Estimates from a network trained on simulations for real and hypothetical materials (not first-principles results):

tetragonal CuInSe2(101) grown on tetragonal BaS3(101) by ML-r²SCAN+rVV10 with HSE06 band edges → valence band offset (film relative to the substrate) 0.50 eV
(0 0 1) GaAsS4 surface (P-42c) by ML-DFT-r2SCAN → valence band maximum below the vacuum level 6.37 eV